amorphous GaZnOx (Ga:Zn = 94:6) / ML-r²SCAN+rVV10 (remark: a learned potential made the glass) / density 5.25 g/cm³
amorphous Ga–Ge–As–P (59 at.% Ga, 10 at.% Ge, 20 at.% As and 11 at.% P) / ML-r²SCAN+rVV10 (remark: a learned potential made the glass) / density 5.21 g/cm³
amorphous TaLaOx (Ta:La = 90:10) / ML-r²SCAN+rVV10 (remark: a learned potential made the glass) / density 7.44 g/cm³
amorphous Si-Al-O-N (cation ratio Si:Al = 53:47, N/(N+O) = 0.33) / ML-r²SCAN+rVV10 (remark: a learned potential made the glass) / density 2.88 g/cm³
amorphous W–Pt–Al (66 at.% W, 28 at.% Pt and 6 at.% Al) / ML-r2SCAN (remark: a learned potential made the glass) / density 16.65 g/cm³
amorphous Al55Si34Mg11 oxide / ML-r²SCAN+rVV10 (remark: a learned potential made the glass) / density 2.82 g/cm³
amorphous Fe36B22Co20Y22 / ML-r2SCAN (remark: a learned potential made the glass) / density 6.23 g/cm³
amorphous B45Ni34La14Hf7 oxide / ML-r²SCAN+rVV10 (remark: a learned potential made the glass) / density 4.68 g/cm³
amorphous Al48B22Na16Sr14 oxide / ML-r²SCAN+rVV10 (remark: a learned potential made the glass) / density 2.90 g/cm³
amorphous Al₀.₅₁Si₀.₃₄La₀.₁₅Ox / ML-r²SCAN+rVV10 (remark: a learned potential made the glass) / density 3.43 g/cm³
amorphous Si₀.₄B₀.₃P₀.₃Ox / ML-r²SCAN+rVV10 (remark: a learned potential made the glass) / density 2.25 g/cm³
amorphous Si57Na22Mg21 oxide / ML-r²SCAN+rVV10 (remark: a learned potential made the glass) / density 2.48 g/cm³
amorphous Ti71Ge29 oxide / ML-r²SCAN+rVV10 (remark: a learned potential made the glass) / density 3.94 g/cm³
amorphous S4Se96 / ML-r²SCAN+rVV10 (remark: a learned potential made the glass) / density 4.10 g/cm³
amorphous Sn68Ga19In13 oxide / ML-r²SCAN+rVV10 (remark: a learned potential made the glass) / density 6.45 g/cm³
amorphous Si-Al-Y-B-O-N (cation ratio Si:Al:Y:B = 39:28:25:8, N/(N+O) = 0.31) / ML-r²SCAN+rVV10 (remark: a learned potential made the glass) / density 3.50 g/cm³
amorphous La₀.₄₉Zr₀.₃₃Hf₀.₁₈Ox / ML-r²SCAN+rVV10 (remark: a learned potential made the glass) / density 6.53 g/cm³
amorphous Si48Ta37Hf15 oxide / ML-r²SCAN+rVV10 (remark: a learned potential made the glass) / density 5.13 g/cm³
amorphous Si₀.₄₉B₀.₂₆La₀.₂₅Ox / ML-r²SCAN+rVV10 (remark: a learned potential made the glass) / density 3.48 g/cm³
amorphous Zr–Ta–Y–Si (60 at.% Zr, 19 at.% Ta, 8 at.% Y and 13 at.% Si) / ML-r2SCAN (remark: a learned potential made the glass) / density 7.67 g/cm³
amorphous B₀.₄₂Si₀.₃₃Al₀.₁₅Zn₀.₁Ox / ML-r²SCAN+rVV10 (remark: a learned potential made the glass) / density 2.38 g/cm³
amorphous Sr₀.₃₉Zr₀.₃₉Al₀.₂₂Ox / ML-r²SCAN+rVV10 (remark: a learned potential made the glass) / density 4.51 g/cm³
amorphous Ga–Al–W (49 at.% Ga, 49 at.% Al and 2 at.% W) / ML-r2SCAN (remark: a learned potential made the glass) / density 4.96 g/cm³
amorphous Hf-Y-Si-O-N (cation ratio Hf:Y:Si = 64:27:9, N/(N+O) = 0.08) / ML-r²SCAN+rVV10 (remark: a learned potential made the glass) / density 7.83 g/cm³
amorphous Zr–Sb–Se (61 at.% Zr, 17 at.% Sb and 22 at.% Se) / ML-r²SCAN+rVV10 (remark: a learned potential made the glass) / density 6.48 g/cm³
amorphous Ge–Si–Te (6 at.% Ge, 17 at.% Si and 77 at.% Te) / ML-r²SCAN+rVV10 (remark: a learned potential made the glass) / density 4.96 g/cm³
amorphous Ca₀.₅₃Si₀.₃₅W₀.₁₂Ox / ML-r²SCAN+rVV10 (remark: a learned potential made the glass) / density 3.49 g/cm³
amorphous Sn67Ge24In9 oxide / ML-r²SCAN+rVV10 (remark: a learned potential made the glass) / density 6.10 g/cm³
amorphous Hf-La-O-N (cation ratio Hf:La = 71:29, N/(N+O) = 0.17) / ML-r²SCAN+rVV10 (remark: a learned potential made the glass) / density 8.53 g/cm³
amorphous Pt55Al28Ni17 oxide / ML-r²SCAN+rVV10 (remark: a learned potential made the glass) / density 7.02 g/cm³
amorphous Zr₀.₆₄Hf₀.₂Al₀.₁₆Ox / ML-r²SCAN+rVV10 (remark: a learned potential made the glass) / density 6.07 g/cm³
amorphous Co–Nb–Si (82 at.% Co, 6 at.% Nb and 12 at.% Si) / ML-r2SCAN (remark: a learned potential made the glass) / density 8.39 g/cm³